Mg₀.₉₃₇₅Hg₀.₀₆₂₅S/In₀.₁₈₇₅Al₀.₈₁₂₅As₀.₄₃₇₅P₀.₅₆₂₅ heterostructure on a (110) Ge substrate
functional: ML-HSE06 + SOC
remark: this method failed a lab check
E_v(Hg₀.₀₆₂₅Mg₀.₉₃₇₅S) - E_v(In₀.₁₈₇₅Al₀.₈₁₂₅As₀.₄₃₇₅P₀.₅₆₂₅): -1.8 eV

GaSb₀.₅₆₂₅As₀.₄₃₇₅/In₀.₈₇₅Ga₀.₁₂₅As₀.₁₂₅P₀.₈₇₅ heterostructure on a (001) InP substrate
functional: ML-HSE06 + SOC
remark: this method failed a lab check
E_v(GaAs₀.₄₃₇₅Sb₀.₅₆₂₅) - E_v(In₀.₈₇₅Ga₀.₁₂₅As₀.₁₂₅P₀.₈₇₅): 0.8 eV

GaP₀.₃₁₂₅As₀.₆₈₇₅/In₀.₁₂₅Al₀.₅₆₂₅Ga₀.₃₁₂₅As₀.₆₂₅P₀.₃₇₅ heterostructure on a (001) AlP substrate
functional: ML-HSE06 + SOC
remark: this method failed a lab check
E_v(GaAs₀.₆₈₇₅P₀.₃₁₂₅) - E_v(In₀.₁₂₅Al₀.₅₆₂₅Ga₀.₃₁₂₅As₀.₆₂₅P₀.₃₇₅): 0.3 eV

Ga₀.₇₅In₀.₂₅As/Al₀.₁₂₅In₀.₈₇₅As heterostructure on a (110) In₀.₈₁₂₅Al₀.₁₈₇₅P substrate
functional: ML-HSE06 + SOC
remark: this method failed a lab check
E_v(In₀.₂₅Ga₀.₇₅As) - E_v(In₀.₈₇₅Al₀.₁₂₅As): -0.1 eV

Ge₀.₅Si₀.₅/Ga₀.₂₅Al₀.₇₅As heterostructure on a (001) Si₀.₂₅Ge₀.₇₅ substrate
functional: ML-HSE06 + SOC
remark: this method failed a lab check
E_v(Si₀.₅Ge₀.₅) - E_v(Al₀.₇₅Ga₀.₂₅As): 0.6 eV

AlSb₀.₂₅P₀.₇₅/Hg₀.₆₈₇₅Mg₀.₃₁₂₅S₀.₃₇₅Se₀.₆₂₅ heterostructure on a (001) GaAs substrate
functional: ML-HSE06 + SOC
remark: this method failed a lab check
E_v(AlP₀.₇₅Sb₀.₂₅) - E_v(Hg₀.₆₈₇₅Mg₀.₃₁₂₅S₀.₃₇₅Se₀.₆₂₅): 0.4 eV

GaSb₀.₃₁₂₅As₀.₆₈₇₅/CdSe₀.₃₇₅S₀.₆₂₅ heterostructure on a (001) In₀.₆₂₅Al₀.₃₇₅As substrate
functional: ML-HSE06 + SOC
remark: this method failed a lab check
E_v(GaAs₀.₆₈₇₅Sb₀.₃₁₂₅) - E_v(CdS₀.₆₂₅Se₀.₃₇₅): 1.5 eV

AlP0.6875Sb0.3125/AlP on Al0.1875Ga0.8125As(001)
functional: ML-HSE06 + SOC
remark: this method failed a lab check
E_v(AlP₀.₆₈₇₅Sb₀.₃₁₂₅) - E_v(AlP): 0.8 eV